compound  space group  case  functional  remark  result
Hf4Mo3  P6_3/m  interchange of one Mo atom and one Hf atom, charge: 0  ML-DFT (r2SCAN)  -  energy cost of swapping two nearby atoms 1.2 eV
Pd3S2Sb2  Fmmm  -  ML-DFT (r2SCAN)  -  predicted energy gap 0.0 eV
Al3Ca3NbO14Si2  P321  Tm_Ca center  ML-r2SCAN with HSE06 band edges  further charges may be stable; 4f levels left out  donor level (1+/0) above E_v 4.5 eV
Ba2Li3N4Nb  C2/c  neutral V_N center, N-rich  ML-DFT (r2SCAN)  -  formation energy E_f 3.8 eV
monolayer MoS2 on Sb(0001)  -  -  ML-r2SCAN+rVV10  -  work per unit area to rigidly separate the interface 0.3 J m⁻²
KCl(100)/trigonal SiO2(01-11) heterojunction, lattice match 2  -  -  ML-r2SCAN+rVV10 with HSE06 band edges  -  E_v(KCl) - E_v(SiO2) 1.5 eV
In0.8125Al0.1875As0.5P0.5/In0.4375Ga0.5625As0.9375Sb0.0625 interface grown on In0.5Al0.5As(001)  -  -  ML-HSE06 + spin-orbit coupling  this method failed a lab check  E_c(In0.4375Ga0.5625As0.9375Sb0.0625) - E_c(In0.8125Al0.1875As0.5P0.5) -0.3 eV
Ta host with Au solute at T = 400 K  -  -  ML-DFT (r2SCAN)  -  segregation free energy at grain boundaries (ΔF_seg) -0.6 eV
amorphous La2O3-Al2O3-ZrO2 (31 mol% La2O3 and 24 mol% Al2O3, balance ZrO2)  -  -  ML-r2SCAN+rVV10  a learned potential made the glass  formation energy E_f -3.6 eV per atom
BiNbO4  I4_1/amd  Nb_Bi center  ML-r2SCAN with HSE06 band edges  further charges may be stable  acceptor level (0/1-) above E_v 3.9 eV
KRbP2Au2S6  P1  -  ML-r2SCAN+rVV10  -  modulus of rigidity (G) 7 GPa
BO3Sc  R-3c  (20-25) slab, from the bulk band edges  ML-hybrid DFT (HSE06)  -  ionization energy 8.5 eV
C3Hf8N2  C2/m  neutral V_N center, N-rich  ML-DFT (r2SCAN)  -  formation energy E_f 4.1 eV
O24Pm3SiTaV7  P1  -  ML-hybrid DFT (HSE06)  4f levels left out  predicted energy gap 2.4 eV
CaCuScSe3  Cmcm  Cu_Ca center  ML-r2SCAN with HSE06 band edges  further charges may be stable  acceptor level (0/1-) above E_v 0.0 eV
BiCo6FeO18Sr6  R-3  (11-23) slab, from the bulk band edges  ML-hybrid DFT (HSE06)  -  ionization energy 5.7 eV
In0.1875Al0.8125As0.8125Sb0.1875/InP interface grown on InP(001)  -  -  ML-HSE06 + spin-orbit coupling  this method failed a lab check  E_c(InP) - E_c(In0.1875Al0.8125As0.8125Sb0.1875) -0.6 eV
YVO3  R-3  neutral O vacancy, O-rich  ML-r2SCAN+U  -  formation energy E_f 6.4 eV
monolayer WSSe (S side down) on Sb(01-12)  -  -  ML-r2SCAN+rVV10  -  work per unit area to rigidly separate the interface 0.3 J m⁻²
amorphous Ta2O5-Bi2O3-TiO2 (24.6 mol% TiO2 and 18.4 mol% Bi2O3, balance Ta2O5)  -  -  ML-r2SCAN+rVV10  a learned potential made the glass  modulus of elasticity 84 GPa
Pb(111) on Zr-ended SrZrO3(010) (orthorhombic perovskite structure)  -  -  ML-r2SCAN+rVV10 with HSE06 band edges  -  electron barrier height 1.9 eV
BaCsIr4Si4  P4/mmm  (001) slab  ML-r2SCAN+rVV10  -  workfunction 1.4 eV
Y2GaSe2BrF4  P-1  (010) surface, from the bulk band edges  ML-r2SCAN+rVV10  -  ionization energy 6.6 eV
Zn0.125Cd0.875Se/MgSe0.5Te0.5 interface grown on In0.0625Al0.9375Sb(001)  -  -  ML-HSE06 + spin-orbit coupling  this method failed a lab check  E_c(MgSe0.5Te0.5) - E_c(Zn0.125Cd0.875Se) 1.4 eV
Ba  Fm-3m  dilute As solute  ML-DFT (r2SCAN)  -  ΔH_sol (elemental solute reference) -2.0 eV
AcNbO4  I4_1/a  Ac_Nb center, in the growth that favours it most  ML-r2SCAN with HSE06 band edges  further charges may be stable  energy of defect formation with the Fermi level at the gap centre 0.7 eV
Rb4Sb2S5  Pc  -  ML-r2SCAN+rVV10  -  m_e* 1.2 m_e
Zr2VMnGe2  P-4m2  -  ML-DFT (r2SCAN)  -  predicted energy gap 0.0 eV
Cmc21 HfGeTe4(010) on F-43m GaP(110)  -  -  ML-r2SCAN+rVV10 with HSE06 band edges  -  E_v(HfGeTe4) - E_v(GaP) 0.6 eV
Rh(111) on MoO2(100) (tugarinovite structure)  -  -  ML-r2SCAN+rVV10  this method failed a lab check  work of separation 2.0 J m⁻²
P  R-3m  dilute Sn impurity  ML-r2SCAN+rVV10  -  ΔH_sol (elemental solute reference) 0.8 eV
Na2InHg4BiS8  I-4  -  ML-DFT (r2SCAN)  -  enthalpy of formation -0.6 eV per atom